Surrogate-model predictions

Within ML-predicted r2SCAN+rVV10, hexagonal YGa$_{2}$(10$\bar{1}$1)/rhombohedral Bi$_{2}$GeTe$_{4}$(0001) (remark: this method failed a lab check: work of separation) is found to have a work of separation W$_{sep}$ of 0.73 J m⁻².
the V(110)/FeSi-type RhSi(110) interface was studied in ML-predicted r2SCAN+rVV10 (remark: this method has passed no lab check, and failed one on pairs that react), where its work of separation W$_{sep}$ equals 4.34 J m⁻².